ML-r2SCAN+rVV10 shifted to the HSE06 gap predicts that C6H7As2NaO6 (P-1) has a long-wavelength index of refraction of 1.75.

ML-r2SCAN+rVV10 gives the point defect V(Ga)[0] in Sr3GaP3 (Cmce) (Ga-rich conditions) a change in net magnetic moment of 1.07 μ_B.